Machine-learned estimates follow: all values approximate what the named method would give, and none is a calculation or measurement. Some random noise has been added.

The ML-r2SCAN value of the dopant segregation energy for Ge occupying one Si site placed at the Ni5Ga3 (relaxed from COD 1523251)-on-Si(111) interface (remark: an idealized interface) is 0.10 eV.
Going by ML-r2SCAN, the segregation energy (minimum dopant energy over interface sites minus its energy within the semiconductor) for a single S interstitial placed at the CoSi2-on-Ge(111) interface (remark: an idealized interface) should be -1.3 eV.
Going by ML-r2SCAN, the interfacial segregation energy (energy at the preferred interface site, taking the semiconductor interior as zero) for Se at a site normally held by Si in the interfacial region of TaC/Si(001) (remark: an idealized interface) should be -2.3 eV.
This section concerns the Ag_i defect at the amorphous Al2Ti2O7/Si(001) interface (remark: an idealized interface; a learned potential made the glass), whose energy of segregation (dopant at the optimal interface site minus dopant in the semiconductor) in ML-r2SCAN is -1.28 eV.
